Estimated by a model fitted to DFT

hexagonal Ru<sub>7</sub>B<sub>3</sub>(10-10)/cubic V<sub>3</sub>Sb(100) interface
functional: ML-estimated r²SCAN+rVV10
work of interfacial separation: 5.32 J/m²